Output of a DFT surrogate for possibly hypothetical materials (not simulated directly).

[ML-r2SCAN+rVV10] tetragonal BaCaNiZn (space group P4/mbm): ωp = 2.84 eV
[ML-r2SCAN] tetragonal Ni₅PtZn₄ (space group P4mm): ωp = 5.15 eV
[ML-r2SCAN] tetragonal CoRhZr₆ (space group I4/mmm): ωp = 3.42 eV
[ML-r2SCAN] orthorhombic Ba₉Ca₅Mg₂Sn₂₁ (space group Cmcm): ωp = 1.49 eV